These calculated values have been blurred a little, so none is exact.

The entry for migration of the Mg(Ta)–V(Ta) pair in bcc tantalum (Im-3m) records the approximate DFT-r2SCAN energy of vacancy formation as 2.4 eV.
Q: What is the approximate DFT-r2SCAN energy of vacancy formation for Mo migration by the vacancy mechanism in Pt (Fm-3m, fcc, on Pt's site, paired with a vacancy of Pt)? A: about 0.93 eV.
This section concerns Nb migration by the vacancy mechanism in Ta (Im-3m, bcc, on Ta's site, paired with a vacancy of Ta), whose energy of vacancy formation in approximate DFT-r2SCAN is 2.97 eV.
The approximate DFT-r2SCAN value of the energy of vacancy formation for migration of the Zr(Mo)–V(Mo) pair in molybdenum is 3.23 eV.
Evaluating the energy of vacancy formation for vacancy-mediated vanadium diffusion on the gold sublattice in gold with approximate DFT-r2SCAN gives about 0.15 eV.
The approximate DFT-r2SCAN number for the energy of vacancy formation of Mg migration by the vacancy mechanism in Cu (Fm-3m, fcc, on Cu's site, paired with a vacancy of Cu) is about 1.29 eV.
Entry for Al migration by the vacancy mechanism in Mo (Im-3m, bcc, on Mo's site, paired with a vacancy of Mo): approximate DFT-r2SCAN energy of vacancy formation = 3.11 eV.
